Within ML-r2SCAN+rVV10, Au4CuRb12Se5Ti (R3m, No. 160) is found to have a modulus of rigidity (G) of 6.0 GPa.

W2Se3O (P3m1) was studied in ML-r2SCAN+rVV10, where its effective mass of electrons equals 0.57 m_0.

CrGeMnO6 (Cmmm, No. 65) was studied in ML-r2SCAN+U (remark: without LO-TO splitting), where its highest-frequency Γ mode without LO–TO splitting equals 781 cm-1.

Sr2Ba2O5 (Pbam) was studied in ML-DFT (r2SCAN), where its K0 equals 74 GPa.

Within ML-RPBE, the (101) surface plane of C12H16INO2S (P2_1, No. 4) is found to have a ΔE_H (RPBE) of 0.62 eV.

Mg_Ga in ordered Ga0.25Al0.75N (Pmn2_1, No. 31) was studied in ML-hybrid DFT (HSE06) (remark: further charges may be stable), where its (0/-) thermodynamic transition level above the valence band edge equals 0.64 eV.

the Ga0.1875Al0.8125N/Al0.625In0.375N heterojunction, strained to Al0.1875Ga0.8125N (10−10) was studied in ML-HSE06 + SOC (remark: this method failed a lab check), where its valence-band edge of the first layer above that of the second layer equals -0.55 eV.

NaP7 (I41/acd) was studied in ML-DFT (r2SCAN), where its predicted band gap equals 2.01 eV.

amorphous La71Zr27Ba2 oxide was studied in ML-DFT (r2SCAN) (remark: a learned potential made the glass), where its static k value equals 25.6.

Within ML-DFT (r2SCAN), a-Al2O3 covered by crystalline Nb3VN4 (remark: a learned potential made the glass; this method failed a lab check) is found to have a WF_eff of 3.54 eV.

Mg2La/aluminum nitride (10-10) was studied in ML-r2SCAN with HSE06 band edges (remark: this method failed a lab check), where its Schottky barrier height for electrons equals 2.48 eV.

Within ML-hybrid DFT (HSE06), Li4Pu3S8Y (R-3m, No. 166) is found to have a predicted band gap of 2.18 eV.

In0.0625Al0.875Ga0.0625N/In0.0625Al0.625Ga0.3125N on Al0.125Ga0.875N(0001) was studied in ML-HSE06 + SOC (remark: this method failed a lab check), where its valence-band edge of the first layer above that of the second layer equals -0.17 eV.

Within ML-DFT (r2SCAN), a neutral Co vacancy in MnCo10B3 (P63/mmc) (Co-rich) is found to have a formation energy of 1.32 eV.

Within ML-r2SCAN+rVV10, a nickel(111) coating on rock salt-type lithium chloride (001) (remark: this method failed a lab check) is found to have an interfacial work of separation of 0.48 J/m².

Within ML-r2SCAN+rVV10, titanium aluminide (110) [P4/mmm] deposited on hafnium(0001) [P6_3/mmc], coincidence cell 2 (remark: this method failed a lab check) is found to have an interfacial work of separation of 3.54 J/m².

Within ML-r2SCAN+rVV10, ML phosphorene/gallium(010) is found to have an energy per unit area to separate the interface into unrelaxed slabs of 1.14 J/m².

Within ML-r2SCAN+rVV10, Li6CdI4Cl4 (C2) is found to have a mh of 2.18 m_0.

VTc(111) [Pm-3m] deposited on germanium dioxide (101) [P4_2/mnm], coincidence cell 3 was studied in ML-r2SCAN+rVV10 (remark: this method failed a lab check), where its interfacial work of separation equals 3.29 J/m².

Bi2Cd (C2/m, No. 12) was studied in ML-r2SCAN+rVV10, where its modulus of rigidity (G) equals 11.5 GPa.

Within ML-r2SCAN+rVV10, Tl(0001) on Sc-ended ScB2(11−21) (aluminium diboride structure) (remark: this method failed a lab check) is found to have an interfacial work of separation of 1.34 J/m².

Within ML-DFT (r2SCAN), Bi(IO3)3 (I-4) (at 300 K) is found to have an isotopically pure κph of 0.82 W/(m·K).

bilayer TaTe4I was studied in ML-r2SCAN+rVV10 (remark: this method failed a lab check), where its work of adhesion equals 0.289 J/m².

C_N in ordered Ga0.5Al0.5N (Pmc2_1, No. 26) (at the chemical potential limit most favorable to the defect) was studied in ML-r2SCAN with HSE06 band edges (remark: further charges may be stable), where its formation energy with the Fermi level at midgap equals 2.45 eV.

Ga2La3Si3 (P321, No. 150) was studied in ML-DFT (r2SCAN), where its predicted band gap equals 0.00 eV.

Within ML-r2SCAN+rVV10, SrGa2Te2Se2 (Cccm) is found to have a predicted band gap of 1.32 eV.

Within ML-r2SCAN on a learned potential's paths, vacancy-mediated O self-diffusion in BaO3Zr (Pnma, No. 62) (ion charge: -2, path: the easiest) is found to have an activation barrier for hopping of 0.60 eV.

The (107) surface plane of CaCu9Si2 (I4_1/amd, No. 141) was studied in ML-DFT (r2SCAN), where its surface energy γ equals 1.47 J/m².

SrMg5Sn2 (Immm) was studied in ML-DFT (r2SCAN), where its formation enthalpy equals -0.30 eV/atom.

Within ML-r2SCAN+rVV10, the (10-10) surface plane of Se4Y2Zn (P6_3mc, No. 186) is found to have an ionization potential of 5.79 eV.

Within ML-r2SCAN with HSE06 band edges, V_O in X1 phase O5SiY2 (at the chemical potential limit most favorable to the defect) (remark: further charges may be stable) is found to have a formation energy with the Fermi level at midgap of 0.45 eV.

Neutral V_Ir in Ir2Si2Sr (I4/mmm, No. 139) (μ_Ir at the Ir-rich limit) was studied in ML-DFT (r2SCAN), where its formation energy equals 2.94 eV.